These calculated values have been blurred a little, so none is exact.

The value we adopt for the approximate DFT (r2SCAN) diffusion activation energy of Co migration by the vacancy mechanism in Au (Fm-3m, fcc, on Au's site, paired with a vacancy of Au) is 1.57 eV.
In approximate hybrid DFT (HSE06), the metastable charge-state transition level (2+/+) referenced to the VBM associated with F on O's site next to a vacancy of O in rutile GeO2 (P42/mnm) is 1.81 eV.
With exchange and correlation described by approximate hybrid DFT (HSE06), the metastable charge-state transition level (−/2−) referenced to the VBM for the (Y$_{\mathrm{Hf}}$ + La$_{\mathrm{Hf}}$) complex in monoclinic HfO$_2$ is 0.95 eV.
Evaluating the energy of segregation to the interface from within InP for a substitutional Fe impurity (Al or In site) at the In$_{0.5}$Al$_{0.5}$As/InP(001) interface (sheet concentration of 1.43×10¹⁴ atoms/cm²) with approximate hybrid DFT (HSE06) gives -0.04 eV.
Note on Sn on Hf's site next to Sr on Hf's site in monoclinic HfO2 (P21/c): metastable charge-state transition level (2−/3−) under the CBM with approximate hybrid DFT (HSE06) is 0.74 eV.
This section concerns an interstitial fluorine atom at the interface of In$_{0.5}$Al$_{0.5}$As grown on (001)-oriented In$_{0.5}$Ga$_{0.5}$As (sheet concentration of 1.44×10¹⁴ atoms/cm²), whose energy of segregation to the interface from within In$_{0.5}$Al$_{0.5}$As in approximate hybrid DFT (HSE06) is -0.1 eV.
Method: approximate r²SCAN+rVV10 with HSE06 band edges; property: barrier height for electrons going from WS$_2$ to Zn$_2$V$_2$O$_7$; structure: Zn$_2$V$_2$O$_7$(110) on WS$_2$(0001); value: about -0.80 eV.
